These calculated values have been blurred a little, so none is exact

wurtzite aluminum nitride (P6$_{3}$mc), defect pair of aluminum-site calcium and aluminum-site calcium / approximate hybrid DFT (HSE06) / binding energy (positive if they attract) (Ca_Al(0) + Ca_Al(0) → Ca_Al–Ca_Al(0)): 0.2 eV
baddeleyite-type hafnium oxide, defect pair of a copper interstitial defect and hafnium-site lutetium / approximate hybrid DFT (HSE06) / binding energy (positive if they attract) (Lu_Hf(-1) + Cu_i(-1) → Lu_Hf–Cu_i(-2)): 0.1 eV
zinc blende indium phosphide (F$\bar{4}$3m), defect pair of a vacancy on the phosphorus sublattice and phosphorus-site nitrogen / approximate hybrid DFT (HSE06) / binding energy (positive if they attract) (Fermi level at the conduction band's bottom): 0.34 eV
4H-SiC (P63mc), Cl on C's site next to interstitial F / approximate hybrid DFT (HSE06) (remark: at or just beyond a band edge in HSE06) / transition level above valence band (-1/-2): 3.01 eV